Estimated by a model fitted to DFT

Immm V3B4(001) on P-3m1 CaZn2As2(0001) was studied in ML-predicted r²SCAN+rVV10 (remark: this method failed a lab check: work of separation), where its work of separation equals 2.5 J/m2.
K2MgH4 (001) with a TaC (100) overlayer was studied in ML-predicted r²SCAN+rVV10 (remark: this method failed a lab check: work of separation), where its work of separation equals 0.5 J/m2.
Within ML-predicted r²SCAN+rVV10, NbSe2 (0001) with a ZrTe (10-11) overlayer is found to have a work of separation of 1.7 J/m2.
MgO2H2 (0001) with a MgB2 (10-10) overlayer was studied in ML-predicted r²SCAN+rVV10 (remark: this method failed a lab check: work of separation), where its work of separation equals 0.6 J/m2.
NaF (100) with an Y2Ti2O7 (100) overlayer was studied in ML-predicted r²SCAN+rVV10, where its work of separation equals 0.4 J/m2.
ZrOS (100) with a hexagonal CuAlO2 (10-10) overlayer was studied in ML-predicted r²SCAN+rVV10, where its work of separation equals 1.4 J/m2.
Within ML-predicted r²SCAN+rVV10, Imma BaAg2(011) on I4/mmm TiAl3(101) is found to have a work of separation of 1.8 J/m2.
F-43m AlSb(110) on I-42d ZnSiAs2(110) was studied in ML-predicted r²SCAN+rVV10, where its work of separation equals 0.9 J/m2.